Estimated by a model fitted to DFT

Crystal, Symmetry, Case, Theory, Migration barrier [eV]
Al5Y3O12, Ia-3d, "carbon diffusing interstitially, garnet, neutral", estimated r2SCAN meta-GGA, 1.47
Cu2O, Pn-3m, "Mo migration by the interstitial mechanism, cuprite, charge +4", ML-predicted r2SCAN meta-GGA, 0.93